These calculated values have been blurred a little, so none is exact

approximate HSE06 run on cubic CaF2, Ca vacancy paired with interstitial F (remark: the host may rearrange around v_Ca–F_i(+1); the host may rearrange around v_Ca(+1); a lower state of v_Ca(+1) may be missing) finished: charge-conserving binding energy for v_Ca(+1) + F_i(0) → v_Ca–F_i(+1) = 0.75 eV
approximate HSE06 run on monoclinic ZrO2, complex of substitutional F on the O sublattice and N in place of one O atom finished: binding energy evaluated at mid-gap = 0.41 eV
approximate HSE06 run on Si-I, B on Si's site next to interstitial C finished: binding energy (positive if they attract) (B_Si(-1) + C_i(+1) + h⁺ → B_Si–C_i(+1)) = 2.14 eV
approximate HSE06 hybrid DFT run on 4H-SiC [P6₃mc], vanadium-for-Si substitution adjacent to a P-for-C substitution finished: binding energy Eb (neutral pair from neutral constituents, positive means attraction) = 2.03 eV
approximate HSE06 run on zinc-blende InP, In vacancy beside a C_P substitution (remark: C_P–v_In(+3) can rearrange into a lower defect; C_P–v_In(+1) can rearrange into a lower defect; C_P–v_In can rearrange into a lower defect) finished: transition level above valence band (+3/+1) = 0.06 eV
approximate HSE06 run on alpha-quartz SiO2, Mg replacing a Si atom beside Mg substituting for Si (remark: Mg_Si–Mg_Si can rearrange into a lower defect) finished: ε(0/-1) − E_V = 2.86 eV
approximate HSE06 run on rhombohedral perovskite LaAlO3, Ca on La's site next to a vacancy of O finished: Fermi-level-dependent binding energy at the valence band's top = 0.34 eV
approximate HSE06 run on HfO2 [Pca21], titanium in place of one hafnium atom next to yttrium on the hafnium site finished: complex binding energy for total charge -2 = -0.28 eV
approximate HSE06 run on GaN [P63mc], Br migration by the interstitial mechanism, wurtzite, charge -1 finished: migration barrier (in all three dimensions) = 1.52 eV
approximate HSE06 run on sapphire (Al2O3), nearest-neighbor pair of Zn in place of one Al atom and substitutional F on the O sublattice finished: binding energy evaluated at mid-gap = 0.64 eV
approximate HSE06 run on bixbyite In2O3 [Ia-3], Si substituting for In next to a F atom at an interstitial site (remark: Si_In–F_i(0) is lower with its parts further apart; Si_In–F_i can rearrange into a lower defect; F_i can rearrange into a lower defect) finished: pair binding energy for a Fermi level at the conduction band's bottom = 0.49 eV
approximate HSE06 run on wurtzite AlN, 1NN complex of Si substituting for Al with Ti substituting for Al finished: binding energy at E_F = mid-gap = -0.51 eV
approximate HSE06 run on bixbyite Sc2O3, La_int with charge +3 finished: migration barrier (in all three dimensions) = 2.59 eV
approximate HSE06 run on InGaZnO4 [P2/m], vacancy of Zn next to a vacancy of Zn, an ordered alloy (remark: v_Zn–v_Zn can rearrange into a lower defect) finished: binding energy (positive if they attract) (v_Zn(-2) + v_Zn(-1) → v_Zn–v_Zn(-3)) = -0.2 eV
approximate HSE06 run on zinc-blende SiGe, P on Si's site next to P on Si's site, an ordered alloy (remark: P_Si–P_Si(+2) can rearrange into a lower defect; P_Si–P_Si can rearrange into a lower defect) finished: depth of the +2/+1 level below the CBM = 0.53 eV
approximate HSE06 run on rutile TiO2, Ga_Ti-H_i pair (remark: sensitive to the host's soft mode) finished: pair binding energy (Ga_Ti(-1) + H_i(+1) → Ga_Ti–H_i(0)) = 0.32 eV
approximate HSE06 run on hafnon (HfSiO4), nearest-neighbor pair of a silicon vacancy and an oxygen vacancy (remark: the host may rearrange around v_O–v_Si(-4); v_O–v_Si(-4) may not be converged; v_O–v_Si can rearrange into a lower defect) finished: -3/-4 charge-state transition energy above the VBM = 6.74 eV
approximate r2SCAN run on rutile GeO2, N_O bound to a nearest-neighbour O vacancy carrying total charge +1 finished: rate-limiting migration barrier (in all three dimensions) = 2.6 eV
approximate HSE06 run on Hf0.5Zr0.5O2 in hafnia's polar orthorhombic form, with Hf and Zr in alternate (001) planes, Sr occupying one Hf site immediately neighbouring a single Sr atom replacing Hf (remark: Sr_Hf–Sr_Hf(-4) can rearrange into a lower defect) finished: charge-conserving binding energy for Sr_Hf(-2) + Sr_Hf(-2) → Sr_Hf–Sr_Hf(-4) = -0.43 eV
approximate HSE06 run on bulk 2H-WSe2, N_Se-Ta_W complex finished: binding energy of the pair in charge state -1 = -0.14 eV
approximate HSE06 run on ZrSiO4 [I41/amd], Sb atom at an interstitial site in the +3 charge state, zircon-type finished: diffusion barrier (along [0 0 1]) = 1.72 eV
approximate HSE06 run on hexagonal La2O3, nearest-neighbour configuration of substitutional N on the O site and the Si_La substitutional defect (remark: N_O–Si_La(+6) may not be converged; N_O–Si_La(+5) may not be converged) finished: energy of the +6/+5 transition above the valence band top = 1.8 eV